Estimates, from a fitted model

For each compound: ML-estimated E_g [eV]; ML-estimated enthalpy of formation ΔH_f [eV/atom]; ML-estimated Debye temperature Θ_D [K]
NiSi2H6O8: 5.1 -1.80 561
Ca2Sb1.92Bi0.08O7 (#74): 4.3 -2.40 550
Sm0.6Lu1.4MnNiO6: 1.6 -2.80 428
Ba1.6Ca0.4B6H4O13: 6.2 -2.47 393
CsHf0.2W1.8O6: 3.4 -2.38 279
NaGe2P3: 1.8 -0.24 308
GaH9Cl3N3: 5.6 -0.69 300
Rb0.95K0.05In3Cr2O14H6: 2.6 -1.57 323
Cu2Zn0.18Cd0.82SnS4: 1.4 -0.54 276
Cs2CuCl3.65Br0.35: 2.0 -1.69 133
PrAuOS: 2.1 -2.04 213
NaSmP1.6Te0.4S6: 2.4 -1.09 246
K2Ag2SnSe3.88S0.12: 1.9 -0.72 160
SSnRu: 0.77 -0.43 382
Li5Se3.8GaS0.2: 3.1 -1.28 296
ZnSc1.8Tb0.2Se4: 1.4 -1.62 261